Surrogate-model predictions

Compound & Theory & Remark & Work of separation (WoS) [J m⁻²] \\
\hline
UO$_3$(100) covered by SnO(001) & ML-r2SCAN+rVV10 & - & 0.6 \\
V$_8$N(110) covered by NdPt$_2$(100) & ML-r2SCAN+rVV10 & - & 4.1 \\
Imma BaAg2(121) on I4122 CdAs2(110) & ML-r2SCAN+rVV10 & this method failed a lab check: work of separation & 1.4 \\
R-3m Ti5Al2C3(0001) on P6/mmm ThNi2(0001) & ML-r2SCAN+rVV10 & - & 4.7 \\
InGaAs$_2$(001) [zincblende (100)] covered by Ni$_3$Sn$_4$(001) & ML-r2SCAN+rVV10 & this method failed a lab check: work of separation & 1.3 \\
Ba$_2$ZnAs$_2$(010) covered by ScB$_2$(11$\bar{2}$0) & ML-r2SCAN+rVV10 & this method failed a lab check: work of separation & 1.2 \\
K$_3$Bi(10$\bar{1}$0) covered by AuZn(110) & ML-r2SCAN+rVV10 & this method failed a lab check: work of separation & 0.8 \\
Bi$_2$Al$_4$O$_9$(010) covered by CaZrO$_3$(100) & ML-r2SCAN+rVV10 & - & 0.6 \\